Calculated results with some random noise added

formula  space group  system  theory  remark  result
diamond cubic Si  Fd-3m  In on Si's site next to Se on Si's site  approximate HSE06  -  complex binding energy for neutral pair from neutral constituents (positive means attraction) 1.41 eV
wurtzite zinc monoxide  -  arsenic diffusing interstitially, charge state +3  approximate HSE06  In r2SCAN a form with the displaced host atom further from the guest, or the host further rearranged, lies up to 0.4 eV below the lowest compact form  migration barrier in the (0 0 1) plane 1.22 eV
CuAu-I ordered InGaAs2  P-4m2  Sn on In's site next to a vacancy of Ga, an ordered alloy  approximate HSE06  Sn_In–v_Ga can rearrange into a lower defect  (2−/−) double acceptor level above the valence band 0.11 eV
alpha-quartz silicon(IV) oxide  P3221, no. 154  substitutional tin impurity at the silicon site neighboring a substitutional carbon impurity at the oxygen site (Sn_Si–C_O)  approximate HSE06  C_O–Sn_Si(-2) has rearranged away from the named sites  (2−/−) double acceptor level above the valence band 5.83 eV
zinc-blende gallium monoarsenide  F-43m, no. 216  substitutional silicon impurity at the gallium site neighboring a substitutional copper impurity at the gallium site (Si_Ga–Cu_Ga)  approximate HSE06  -  complex binding energy for (Cu_Ga–Si_Ga)^{0} from Cu_Ga^{-} + Si_Ga^{+} (positive means attraction) 0.28 eV
monoclinic hafnium(IV) oxide  -  substitutional tantalum impurity at the hafnium site neighboring a substitutional magnesium impurity at the hafnium site (Ta_Hf–Mg_Hf)  approximate HSE06  -  complex binding energy for neutral pair from neutral constituents (positive means attraction) 3.28 eV
β-trisilicon tetranitride  P63/m, no. 176  substitutional oxygen impurity at the nitrogen site neighboring a substitutional carbon impurity at the silicon site (O_N–C_Si)  approximate HSE06  the host may rearrange around O_N(-1)  complex binding energy for (C_Si–O_N)^{2-} from C_Si^{-} + O_N^{-} (positive means attraction) 2.14 eV
bixbyite scandium sesquioxide  -  silver diffusing interstitially, charge state +1  approximate r2SCAN  -  ΔEm for 3D migration 1.24 eV
h-BN  P63/mmc  C on B's site next to Mg on B's site  approximate HSE06  -  (0/+) donor level above the valence band 0.94 eV
β-gallium sesquioxide  C2/m, no. 12  substitutional calcium impurity at the gallium site (Ca_Ga)  approximate HSE06  -  (−/0) acceptor level above the valence band 1.29 eV
zircon-type hafnium(IV) silicate  -  platinum diffusing interstitially, charge state +2  approximate HSE06  -  migration energy barrier along the [0 0 1] direction 0.87 eV
zircon-type ZrSiO4  -  substitutional yttrium impurity at the zirconium site neighboring a substitutional nitrogen impurity at the oxygen site (Y_Zr–N_O)  approximate HSE06  the host may rearrange around N_O–Y_Zr(+1)  (0/+) donor level below the conduction band 4.75 eV